Estimated by a model fitted to DFT

zinc-blende SiGe [F-43m], Ba on Si's site next to interstitial H, an ordered alloy | ML-hybrid DFT (HSE06) (remark: shallow levels aren't counted) | transition level above valence band (0/-1): 0.47 eV
beryllium oxide (BeO) [P6₃mc], interstitial sulfur diffusion, wurtzite, q=+2 | surrogate hybrid DFT (HSE06) | migration barrier: 1.92 eV
zinc-blende ZnS [F-43m], Sn on Zn's site next to Ta on Zn's site | ML-estimated hybrid DFT (HSE06) | binding energy (positive if they attract) (Sn_Zn(0) + Ta_Zn(-1) → Sn_Zn–Ta_Zn(-1)): 0.64 eV
2H-WSe₂, Ti_W-Naᵢ pair | ML-estimated hybrid DFT (HSE06) | binding energy (positive if they attract) (Ti_W(-1) + Na_i(+1) → Ti_W–Na_i(0)): 0.47 eV
wurtzite ZnO [P6₃mc], Niᵢ-Niᵢ pair | surrogate hybrid DFT (HSE06) | binding energy (positive if they attract) (Ni_i(0) + Ni_i(0) → Ni_i–Ni_i(0)): 0.3 eV
bixbyite In₂O₃ [Ia3̄], Mg_In-Te_O pair | surrogate hybrid DFT (HSE06) | binding energy (positive if they attract) (Mg_In(-1) + Te_O(+4) → Mg_In–Te_O(+3)): 2.82 eV
ferroelectric orthorhombic HfO₂, B_Hf-Hᵢ pair | ML-predicted hybrid DFT (HSE06) | binding energy (positive if they attract) (B_Hf(-1) + H_i(-1) → B_Hf–H_i(-2)): 1.01 eV
ordered Hf₀.₅Zr₀.₅O₂ [Pc], Ta_Hf-Feᵢ pair, alloy in an ordered configuration | ML-hybrid DFT (HSE06) (remark: shallow levels aren't counted) | transition level above valence band (+3/+2): 2.44 eV
ceria (CeO2) [Fm-3m], C on O's site next to P on O's site | ML-estimated hybrid DFT (HSE06) | binding energy (positive if they attract) (between neutral defects): 2.29 eV
diamond cubic Si, Ge_Si-Pt_Si pair | ML-predicted hybrid DFT (HSE06) (remark: shallow levels aren't counted) | transition level above valence band (0/-1): 0.93 eV
4H-SiC, Au_C-Zn_C pair | surrogate hybrid DFT (HSE06) | binding energy (positive if they attract) (Au_C(-1) + Zn_C(-1) → Au_C–Zn_C(-2)): 0.89 eV
quartz (SiO₂) [P3₂21], Hf_Si-S_O pair | surrogate hybrid DFT (HSE06) | binding energy (positive if they attract) (Hf_Si(-1) + S_O(0) + e⁻ → Hf_Si–S_O(-2)): 1.11 eV